{"compound": "Zr₇I₆Cl₂", "space_group": "P3̄m1", "system": "(0001) facet", "method": "ML-r2SCAN", "workfunction [eV]": 3.51}
{"compound": "CaNiAl₄", "space_group": "Cmcm", "system": "(100) facet", "method": "ML-r2SCAN", "workfunction [eV]": 4.03}
{"compound": "Sc₅HfN₅", "space_group": "C2/m", "system": "(010) facet", "method": "ML-r2SCAN", "workfunction [eV]": 2.36}
{"compound": "CaPd4B", "space_group": "Pnma", "system": "(210) surface", "method": "ML-r2SCAN", "workfunction [eV]": 4.05}
{"compound": "Zn₄Au₄In", "space_group": "I4/mmm", "system": "(301) facet", "method": "ML-r2SCAN", "workfunction [eV]": 4.58}
{"compound": "Fe8Ni7Ge", "space_group": "I4/mmm", "system": "(111) surface", "method": "ML-r2SCAN", "workfunction [eV]": 4.46}
{"compound": "Ac₂SiSe", "space_group": "I4₁/amd", "system": "(103) facet", "method": "ML-r2SCAN", "workfunction [eV]": 3.00}
{"compound": "SrSn₃Se₄", "space_group": "Cmmm", "system": "(010) facet", "method": "ML-r2SCAN+rVV10", "workfunction [eV]": 3.81}